Approximate values from a learned model for materials that may not exist.

| compound | space group | theory | ion-clamped dielectric constant |
|---|---|---|---|
| tetragonal Y3Cu5Te2O5 | P42/m, No. 84 | ML-HSE06 | 6.89 |